Q: What does ML-r2SCAN give for BaMg$_2$F$_6$ (P$\bar{3}$1m) (remark: without LO-TO splitting)?
A: The ω$_{max}$(Γ) is 501 cm-1.

Task: estimate the ML-r2SCAN+rVV10 with HSE06 band edges result for Fm-3m CaF2(111) on R-3m CaGa2As2(10-14).
Answer: E$_v$(CaF$_2$) - E$_v$(CaGa$_2$As$_2$) -7.1 eV